Estimated by a model fitted to DFT

YB$_{2}$(10$\bar{1}$0) on LaPt$_{2}$(111) / ML-estimated r²SCAN+rVV10 / work of separation W$_{sep}$: 3.66 J m-2
Co(0001)–NiSi(111) (MnP structure) interface / ML-estimated r²SCAN+rVV10 (remark: this method has passed no lab check, and failed one on pairs that react) / work of separation W$_{sep}$: 3.86 J m-2
BaPbO$_{3}$(100) on TiPtSn(110) / ML-estimated r²SCAN+rVV10 / work of separation W$_{sep}$: 3.95 J m-2
Ir(111)–PdSi(011) (MnP structure) interface / ML-estimated r²SCAN+rVV10 (remark: this method has passed no lab check, and failed one on pairs that react) / work of separation W$_{sep}$: 3.72 J m-2